# Predictions of a model fitted to DFT for possibly hypothetical materials (not first-principles results)

ML-r²SCAN+rVV10 run on bilayer MoNCl3 (remark: this method failed a lab check) finished: work of separation W_sep = 0.16 J m-2
ML-r²SCAN+rVV10 run on bilayer AcTe2Se (remark: this method failed a lab check) finished: work of separation W_sep = 0.36 J m-2
ML-r²SCAN+rVV10 run on bilayer NbTe4Br (remark: this method failed a lab check) finished: work of separation W_sep = 0.29 J m-2
ML-r²SCAN+rVV10 run on bilayer TaNiTe2 (remark: this method failed a lab check) finished: work of separation W_sep = 0.37 J m-2
ML-r²SCAN+rVV10 run on bilayer Bi2TeS2 (remark: this method failed a lab check) finished: work of separation W_sep = 0.28 J m-2
ML-r²SCAN+rVV10 run on bilayer TaSe4Cl (remark: this method failed a lab check) finished: work of separation W_sep = 0.28 J m-2
ML-r²SCAN+rVV10 run on bilayer NbRhSe4 (remark: this method failed a lab check) finished: work of separation W_sep = 0.35 J m-2
ML-r²SCAN+rVV10 run on bilayer TaGeS3 (remark: this method failed a lab check) finished: work of separation W_sep = 0.32 J m-2
ML-r²SCAN+rVV10 run on bilayer Ta2SnTe6 (remark: this method failed a lab check) finished: work of separation W_sep = 0.35 J m-2
ML-r²SCAN+rVV10 run on bilayer NbCoTe2 (remark: this method failed a lab check) finished: work of separation W_sep = 0.37 J m-2
ML-r²SCAN+rVV10 run on bilayer AlBr3 (remark: this method failed a lab check) finished: work of separation W_sep = 0.17 J m-2
ML-r²SCAN+rVV10 run on bilayer Nb2PdSe6 (remark: this method failed a lab check) finished: work of separation W_sep = 0.35 J m-2
ML-r²SCAN+rVV10 run on bilayer TiIrTe4 (remark: this method failed a lab check) finished: work of separation W_sep = 0.42 J m-2
ML-r²SCAN+rVV10 run on bilayer Nb2PdS6 (remark: this method failed a lab check) finished: work of separation W_sep = 0.35 J m-2
ML-r²SCAN+rVV10 run on bilayer SbCoTeO6 (remark: this method failed a lab check) finished: work of separation W_sep = 0.47 J m-2
ML-r²SCAN+rVV10 run on bilayer Pd3Pb2Te2 (remark: this method failed a lab check) finished: work of separation W_sep = 0.57 J m-2